Crystal, Symmetry, Method, Stiffness coefficient c12 [GPa]
TiCoRhGe, No. 119, ML-r²SCAN, 192
IAl3Zn2, No. 123, ML-r²SCAN, 40